Machine-learning estimates for known or invented materials.

ML-r2SCAN with HSE06 band edges predicts that antisite Sb on the Cu sublattice in K<sub>2</sub>CuSb (Cmcm) (in the growth that favours it most) (remark: further charges may be stable) has a formation energy with Fermi level at valence band top (charge -1) of 3.03 eV.

ML-r2SCAN with HSE06 band edges predicts that a Si atom occupying an Al lattice site in AlB<sub>31</sub>N<sub>32</sub> (P-43m) (in the growth that favours it most) (remark: further charges may be stable) has a formation energy with Fermi level at valence band top (charge -1) of 7.98 eV.

ML-r2SCAN with HSE06 band edges predicts that interstitial O in K2HfO3 (Pnma) (in the growth that favours it most) (remark: further charges may be stable) has a formation energy with Fermi level at valence band top (charge -1) of 4.21 eV.

ML-r2SCAN+rVV10 with HSE06 band edges predicts that an O atom occupying a P lattice site in SrIn<sub>2</sub>P<sub>2</sub> (P6<sub>3</sub>/mmc) (in the growth that favours it most) (remark: further charges may be stable) has a formation energy with Fermi level at valence band top (charge -1) of 2.52 eV.

ML-r2SCAN with HSE06 band edges predicts that a Co atom occupying a F lattice site in Ba(AsF<sub>6</sub>)F (P-1) (in the growth that favours it most) (remark: further charges may be stable) has a formation energy with Fermi level at valence band top (charge -1) of 6.80 eV.

ML-r2SCAN+rVV10 with HSE06 band edges gives a vanadium atom occupying a Bi lattice site in Ca<sub>2</sub>Mg<sub>10</sub>Bi<sub>7</sub>P (P-3m1) (in the growth that favours it most) (remark: further charges may be stable) a formation energy with Fermi level at valence band top (charge -1) of 2.15 eV.

ML-r2SCAN with HSE06 band edges predicts that Mg vacancy in Mg3Mo2O9 (P21/m) (in the growth that favours it most) (remark: further charges may be stable) has a formation energy with Fermi level at valence band top (charge -1) of 5.44 eV.

ML-r2SCAN with HSE06 band edges gives interstitial H in Zn3W2O9 (P21/m) (in the growth that favours it most) (remark: further charges may be stable) a formation energy with Fermi level at valence band top (charge -1) of 5.57 eV.